Task: estimate the ML-r2SCAN result for dirubidium molybdate (space group Pccn).
Answer: rigidity modulus 10.5 GPa

Q: What does ML-r2SCAN+U give for the iron manganese chromium oxide FeMn2CrO6 (space group P1)?
A: The rigidity modulus is 85 GPa.

Task: estimate the ML-r2SCAN result for AlInBi2As2Au6 (space group P-3m1).
Answer: rigidity modulus 19.5 GPa

Task: estimate the ML-r2SCAN+rVV10 result for Mg6Al8Si3N16 (space group Cc).
Answer: rigidity modulus 108 GPa

Task: estimate the ML-r2SCAN result for the Zn-Cr-Pt compound ZnCrPt6 (space group P4/mmm).
Answer: rigidity modulus 90 GPa

Task: estimate the ML-r2SCAN result for the Sr-Pd-In compound SrPdIn9 (space group P63/mmc).
Answer: rigidity modulus 11.2 GPa

Task: estimate the ML-r2SCAN+rVV10 result for Y8Ag2BiSbSe4 (space group P2/m).
Answer: rigidity modulus 36.1 GPa

Q: What does ML-r2SCAN+rVV10 give for the calcium lanthanum bismuth carbide CaLa2BiC (space group P4/mmm)?
A: The rigidity modulus is 43.2 GPa.